Machine-learning estimates

Calculations on crystalline W3Lu on an amorphous HfO2 substrate, with 4.5 O/nm² at the interface with ML-r²SCAN (remark: a learned potential made the glass) yield an unrelaxed interfacial separation energy per unit area of 3.8 J/m².
Calculations on ReRu on amorphous Al2O3 with ML-r²SCAN (remark: a learned potential made the glass) yield an unrelaxed interfacial separation energy per unit area of 1.7 J/m².
With ML-r²SCAN, we obtain for crystalline W3Sc on amorphous HfSiO4 with 2 O/nm² between them (remark: a learned potential made the glass) an unrelaxed interfacial separation energy per unit area of 2.4 J/m².
With ML-r²SCAN, we obtain for Mo3Ti on an amorphous HfO2 substrate (remark: a learned potential made the glass) an unrelaxed interfacial separation energy per unit area of 3.1 J/m².
Calculations on RuSc on an amorphous ZrO2 substrate, with 4.5 O/nm² at the interface with ML-r²SCAN (remark: a learned potential made the glass) yield an unrelaxed interfacial separation energy per unit area of 4.4 J/m².
Calculations on PbSi on an amorphous HfO2 substrate with ML-r²SCAN (remark: a learned potential made the glass) yield an unrelaxed interfacial separation energy per unit area of 0.6 J/m².
Calculations on crystalline VTiN2 on an amorphous HfO2 substrate with ML-r²SCAN (remark: a learned potential made the glass) yield an unrelaxed interfacial separation energy per unit area of 1.7 J/m².
Calculations on Mo3Sr on amorphous Al2O3 with ML-r²SCAN (remark: a learned potential made the glass) yield an unrelaxed interfacial separation energy per unit area of 2.1 J/m².
Calculations on HfTi on an amorphous ZrO2 substrate with ML-r²SCAN (remark: a learned potential made the glass) yield an unrelaxed interfacial separation energy per unit area of 4.7 J/m².
With ML-r²SCAN, we obtain for BiLa on an amorphous ZrO2 substrate, with 7 O/nm² at the interface (remark: a learned potential made the glass) an unrelaxed interfacial separation energy per unit area of 3.3 J/m².
Calculations on Zn3Os on an amorphous ZrO2 substrate with ML-r²SCAN (remark: a learned potential made the glass) yield an unrelaxed interfacial separation energy per unit area of 1.1 J/m².
Calculations on ReZr on amorphous Al2O3 with 7 O/nm² between them with ML-r²SCAN (remark: a learned potential made the glass) yield an unrelaxed interfacial separation energy per unit area of 2.7 J/m².
With ML-r²SCAN, we obtain for Nb3Pb on an amorphous ZrO2 substrate (remark: a learned potential made the glass) an unrelaxed interfacial separation energy per unit area of 1.2 J/m².
With ML-r²SCAN, we obtain for Hf3Mg on an amorphous ZrO2 substrate (remark: a learned potential made the glass) an unrelaxed interfacial separation energy per unit area of 3.4 J/m².
Calculations on AlCr on an amorphous ZrO2 substrate with ML-r²SCAN (remark: a learned potential made the glass) yield an unrelaxed interfacial separation energy per unit area of 2.2 J/m².
Calculations on Pt3W on amorphous ZrO2 with ML-r²SCAN (remark: a learned potential made the glass) yield an unrelaxed interfacial separation energy per unit area of 1.9 J/m².
Calculations on crystalline Cd on an amorphous HfSiO4 substrate with ML-r²SCAN (remark: a learned potential made the glass) yield an unrelaxed interfacial separation energy per unit area of 0.2 J/m².
Calculations on CrHf on an amorphous ZrO2 substrate with ML-r²SCAN (remark: a learned potential made the glass) yield an unrelaxed interfacial separation energy per unit area of 4.1 J/m².
With ML-r²SCAN, we obtain for crystalline ZrC on amorphous Al2O3 (remark: a learned potential made the glass) an unrelaxed interfacial separation energy per unit area of 1.6 J/m².
Calculations on HfMn on an amorphous SiO2 substrate with ML-r²SCAN (remark: a learned potential made the glass) yield an unrelaxed interfacial separation energy per unit area of 2.6 J/m².
With ML-r²SCAN, we obtain for Pt3Hf on an amorphous HfSiO4 substrate (remark: a learned potential made the glass) an unrelaxed interfacial separation energy per unit area of 1.2 J/m².
Calculations on Co3Pb on an amorphous SiO2 substrate with ML-r²SCAN (remark: a learned potential made the glass) yield an unrelaxed interfacial separation energy per unit area of 0.0 J/m².
Calculations on BaMo on an amorphous ZrO2 substrate with ML-r²SCAN (remark: a learned potential made the glass) yield an unrelaxed interfacial separation energy per unit area of 2.7 J/m².
With ML-r²SCAN, we obtain for NbSn on amorphous HfSiO4 with 4.5 O/nm² between them (remark: a learned potential made the glass) an unrelaxed interfacial separation energy per unit area of 1.2 J/m².
Calculations on crystalline BaTi on an amorphous HfO2 substrate, with 2 O/nm² at the interface with ML-r²SCAN (remark: a learned potential made the glass) yield an unrelaxed interfacial separation energy per unit area of 3.0 J/m².
Calculations on crystalline MoW on an amorphous ZrO2 substrate with ML-r²SCAN (remark: a learned potential made the glass) yield an unrelaxed interfacial separation energy per unit area of 2.8 J/m².
Calculations on AuNb on an amorphous HfO2 substrate, with 7 O/nm² at the interface with ML-r²SCAN (remark: a learned potential made the glass) yield an unrelaxed interfacial separation energy per unit area of 3.5 J/m².
Calculations on crystalline Ru3Ni on an amorphous ZrO2 substrate with ML-r²SCAN (remark: a learned potential made the glass) yield an unrelaxed interfacial separation energy per unit area of 1.6 J/m².
With ML-r²SCAN, we obtain for crystalline Hf3WC4 on amorphous HfO2 (remark: a learned potential made the glass) an unrelaxed interfacial separation energy per unit area of 2.1 J/m².
With ML-r²SCAN, we obtain for crystalline Hf3YC4 on an amorphous HfO2 substrate (remark: a learned potential made the glass) an unrelaxed interfacial separation energy per unit area of 3.6 J/m².
With ML-r²SCAN, we obtain for OsPd on an amorphous SiO2 substrate (remark: a learned potential made the glass) an unrelaxed interfacial separation energy per unit area of 0.4 J/m².
With ML-r²SCAN, we obtain for largely disordered Rh on amorphous ZrO2 (remark: a learned potential made the glass) an unrelaxed interfacial separation energy per unit area of 1.6 J/m².